Estimates for ideal, clean interfaces

ML-r2SCAN+rVV10 gives Fm-3m BaTe(100) on Fdd2 Au2O3(100) a work of separation W_sep of 1.66 J/m2.